Machine-learning estimates, not calculations

At the ML-HSE06 level, Zn on Ti's site next to interstitial Na in anatase TiO2 shows a neutral binding energy of 2.85 eV.

According to ML-r2SCAN, Ag on the Sn site paired with a Sn vacancy [-6] in SnO2 (space group P42/mnm) (rutile) has a kinetic barrier to long-range diffusion of 2.23 eV.

At the ML-estimated HSE06 level, the nearest-neighbour configuration of Mo substituting for B and substitutional Mo on the B site in hexagonal BN (remark: shallow levels aren't counted) shows a ε(-1/-2) referenced to the valence band edge of 5.29 eV.

According to ML-estimated HSE06, a nearest-neighbor pair of an In atom occupying a Hf site and a Ge atom occupying a Hf site in hafnon (HfSiO4) has a binding energy (positive if they attract) (Ge_Hf(0) + In_Hf(-1) → Ge_Hf–In_Hf(-1)) of 0.07 eV.

According to surrogate HSE06, P on Zn's site next to interstitial H in wurtzite ZnO (remark: shallow levels aren't counted) has a CBM-referenced depth of ε(+2/0) of 0.05 eV.

At the estimated HSE06 level, a hydrogen atom at an interstitial site beside a barium atom occupying a silicon site in Si2N2O (space group Cmc21) (remark: shallow levels aren't counted) shows a transition level for 0/-1 relative to the VBM of 1.89 eV.

At the ML-predicted r2SCAN level, migration of interstitial tin in GaAs (space group F-43m) (zinc-blende, charge +1) shows a diffusion barrier of 1.12 eV.

According to ML-estimated HSE06, a complex of a Be atom occupying an Y site and a Nb_Y substitution in bixbyite Y2O3 has a reaction energy gain for Be_Y(-1) + Nb_Y(+1) → Be_Y–Nb_Y(0) of 0.67 eV.

At the estimated HSE06 level, Sn on Al's site next to interstitial H in wurtzite AlN (space group P63mc) shows an energy gain upon Sn_Al(+1) + H_i(+1) → Sn_Al–H_i(+2) of -0.52 eV.

At the ML-HSE06 level, the Al_La-B_La pair in hexagonal La2O3 shows a binding energy for Al_La(0) + B_La(+1) → Al_La–B_La(+1) of 0.39 eV.

According to ML-predicted HSE06, a complex of Ni replacing a Be atom and a Cu interstitial in wurtzite BeO has a neutral binding energy of 3.06 eV.

According to estimated r2SCAN, Mn atom at an interstitial site, q = +2 in ZnTe (zinc-blende) has a diffusion barrier of 0.48 eV.

According to ML-HSE06, Zr at a site normally held by Al with substitutional S on the O site as its nearest neighbour in sapphire (Al2O3) (remark: shallow levels aren't counted) has a transition level above valence band (0/-1) of 7.09 eV.

At the surrogate HSE06 level, a complex of Sn substituting for Hf and one Mn atom in place of a host Hf atom at nearest-neighbour separation in monoclinic HfO2 (remark: shallow levels aren't counted) shows a location of ε(+2/+1) above the valence band edge of 0.51 eV.

According to ML-estimated HSE06, a complex of antimony on the indium site and a tungsten atom occupying an indium site in cubic InP (space group F-43m) has a stabilization energy of the pair in Sb_In(+1) + W_In(+1) → Sb_In–W_In(+2) of 0 eV.

According to ML-estimated DFT-HSE06, a defect pair of a cobalt-on-silicon substitution and a vanadium-on-silicon substitution in 4H-silicon carbide has a pairing energy for p-type limit, E_F = E_v (energy cost of separating the pair) of -0.22 eV.

According to ML-HSE06, a vacancy on the N site beside Fe in place of one Si atom in β-Si3N4 (remark: shallow levels aren't counted) has a ε(-2/-3) − E_V of 4.66 eV.

According to ML-predicted r2SCAN, C in interstitial configuration in the -1 charge state in AlAs (space group F-43m) (zinc-blende) has a hopping barrier for long-range diffusion of 0.94 eV.

At the estimated HSE06 level, the Li_Mg substitutional defect in the first coordination shell of the Y-on-Mg substitution in rock-salt MgO (remark: shallow levels aren't counted) shows a +1/0 ionization level above the VBM of 0.05 eV.

According to estimated r2SCAN, migration of interstitial Br in Ge (space group Fd-3m) (diamond-cubic, charge -1) has an energy barrier for diffusion (excluding formation) of 1.18 eV.

According to ML-estimated HSE06, the 1NN complex of a single F interstitial with one Fe atom in an interstitial position in silicon has a binding energy (positive if they attract) (Fermi level at mid-gap) of 0.53 eV.

According to surrogate HSE06, Mg on Si's site next to Y on Si's site in α-quartz SiO2 has a binding energy at E_F = the conduction band's bottom of -1.79 eV.

According to estimated HSE06, a Ta atom occupying a Ga site beside a C_In substitution in CuAu-I ordered InGaAs2 (space group P-4m2) (an ordered alloy) (remark: shallow levels aren't counted) has a transition level above valence band (+3/+2) of 0.07 eV.

According to ML-estimated HSE06, the nearest-neighbour configuration of Be substituting for Si and a single O interstitial in zinc-blende SiGe (an ordered alloy) (remark: shallow levels aren't counted) has a ε(0/-2) referenced to the valence band edge of 0.06 eV.

According to estimated HSE06, substitutional Al on the Ge site in the first coordination shell of Fe at an interstitial site in tetragonal GeO2 has a binding energy of the neutral pair of 3.88 eV.

At the ML-estimated HSE06 level, the nearest-neighbour configuration of F substituting for O and an extra Co atom between lattice sites in β-Ga2O3 shows a charge-neutral pair binding energy of -0.27 eV.

At the estimated HSE06 level, O on Zr's site next to Sn on Zr's site in monoclinic ZrO2 shows an equilibrium binding energy at the conduction band's bottom of -0.31 eV.

According to ML-estimated HSE06, a N atom occupying an O site next to a P_Sc substitution in bixbyite Sc2O3 (remark: shallow levels aren't counted) has a thermodynamic charge transition level (+4/+3) from the valence band of 1.38 eV.

According to surrogate HSE06, substitutional Ti on the W site directly beside Si substituting for W in bulk 2H-WS2 has a binding energy in the neutral charge state of 0.13 eV.

According to ML-predicted HSE06, a Zr atom occupying a Sr site paired with interstitial F in tetragonal SrTiO3 has a charge-neutral pair binding energy of 2.82 eV.

At the surrogate HSE06 level, Mn migration by the interstitial mechanism in ZnSe (space group F-43m) (zinc-blende, charge 0) shows a hopping barrier for long-range diffusion of 0.47 eV.

According to ML-estimated HSE06, a complex of Mn substituting for Zr and a single Mg atom replacing Zr at nearest-neighbour separation in Hf0.5Zr0.5O2 in hafnia's polar orthorhombic form, with Hf and Zr in alternate (001) planes has a charge-conserving binding energy for Mg_Zr(+1) + Mn_Zr(+1) → Mg_Zr–Mn_Zr(+2) of 0.55 eV.